These calculated values have been blurred a little, so none is exact

When interstitially diffusing O carrying total charge 0 in AlAs (zinc-blende) is calculated with approximate HSE06 (remark: The program warned of excitonic_instability at the lowest form or on the highest hop, so an electronic state may not be the lowest), the energy barrier for diffusion (excluding formation) (in all three dimensions) is 1.76 eV.

When the Pd interstitial carrying total charge +2 in TiO2 in I41/amd (anatase) is calculated with approximate HSE06, the rate-limiting migration barrier (in all three dimensions) is 1.13 eV.